1. ErAu on top of InGaAs2(110): ML-DFT (r2SCAN) interface energy -0.35 J/m²
2. silicon barium oxynitride glass (Si0.88Ba0.12O0.545N0.89): ML-DFT (r2SCAN) (remark: a learned potential made the glass) static dielectric constant 8.4
3. Sr9Zn2O10(OH)F in R-3m: ML-r2SCAN+rVV10, averaged at 300 K mean hole mass 8.8 mₑ
4. TiO2(101) (I41/amd) covered by YB2(11-20): ML-r2SCAN+rVV10 with HSE06 band edges (remark: this method failed a lab check) electron barrier 0.09 eV
5. B0.86Ba0.08P0.06O1.52 glass: ML-DFT (r2SCAN) (remark: a learned potential made the glass) static dielectric constant 4.84
6. La3SbRu10Rh7 in R-3m: ML-r2SCAN+rVV10 energy of formation -0.19 eV/atom
7. Sr2CaB2N4 in R-3m: ML-DFT (r2SCAN) shear modulus 34.2 GPa
8. Np2PuScP4 in P2/m, (001) surface: ML-DFT (r2SCAN) work function 3.23 eV